These calculated values have been blurred a little, so none is exact

compound; space group; case; theory; (-1/-2) thermodynamic transition level below the conduction band edge [eV]
α-Al2O3; R-3c; Ga on Al's site next to a vacancy of O; approximate DFT-HSE06; 1.27